Formula  Space group  Case  Functional  Remark  ε(0/+1) − Ev [eV]
Ni2Nb2O7  Fd-3m  Ni on Nb's site  ML-r2SCAN with HSE06 band edges  further charges may be stable  0.79
NbGaZn2N4  Pmn21  Ga-on-N antisite defect  ML-HSE06  further charges may be stable  2.13
MgCu2O4  I41/a  substitutional I impurity at the O site  ML-HSE06  further charges may be stable  1.80
CaAlCrO4  Pnma  Cr on Ca's site  ML-HSE06  further charges may be stable  2.46
ScLa5Te9  P-1  substitutional N impurity at the Te site  ML-HSE06  further charges may be stable  0.06
Cd2GeSiAs4  I-4  Bi on Ge's site  ML-HSE06  further charges may be stable  0.82
Pt3SeS2  P42/mmc  interstitial H atom  ML-HSE06  further charges may be stable  1.52
Y2SiSe5  P21/c  Se interstitial  ML-HSE06  further charges may be stable  0.61